ML estimates (not calculations):

At the ML-r²SCAN+rVV10 level, Ag4PoTe3 in No. 215 shows a density of 7.2 g/cm³.

At the ML-r2SCAN meta-GGA level, Tm4Ru3Si in No. 123 shows a reflectance (650 nm) of 54 %.

According to ML-r²SCAN+U and HSE06, CoAsPt2O6 in No. 78 has a total infrared intensity of 6431 km/mol.

At the ML-r2SCAN meta-GGA level, Pt5Se2 in C2/c shows an interband ε2 (0.5 eV) of 86.

According to ML-r2SCAN meta-GGA, Dy3MgThS7 in No. 8 has a resistivity times mean free path along worst axis of 252 ×10⁻¹⁶ Ω m².

At the ML-r²SCAN shifted to the HSE06 gap level, TmScSi2O7 in P-1 shows a birefringence at 589 nm of 0.04.

At the ML-r2SCAN meta-GGA level, Al2Ni2Ge in No. 15 shows a longitudinal sound speed of 6.1 km/s.

At the ML-r2SCAN meta-GGA level, Y2Nb3N in P4/nmm shows a states at Fermi level with spin-orbit coupling of 0.8 per eV per atom.

According to ML-r2SCAN meta-GGA, Fe5Pd25Rh4Au6 in No. 65 has a unscreened plasma energy of free electrons of 4.3 eV.

According to ML-revTPSS, Ca7Mg5In35NiPd7Au in No. 123 has a volume of 23 Å³ per atom.

At the ML-r²SCAN+U level, BaCo2O4 in P21/m shows a mean sound speed of 3.7 km/s.

According to ML-r²SCAN+U+rVV10, Mg2NiCl6 in No. 12 has a distance to the next conduction band of its spin of 0.1 eV.

According to ML-r2SCAN meta-GGA, La2NiZn3Ge4 in P3 has a lowest plasma frequency of 2.0 eV.

According to ML-r2SCAN meta-GGA, Zr8Nb12Al5Te5C10 in P-3m1 has a unscreened plasma energy of free electrons of 2.7 eV.

According to ML-r²SCAN+rVV10, Cu8Hg4MnSn3Se12S4 in No. 8 has a magnetisation of 0.03 T.

According to ML-r²SCAN+rVV10, La3SiZn in No. 65 has a reflectance (450 nm) of 57 %.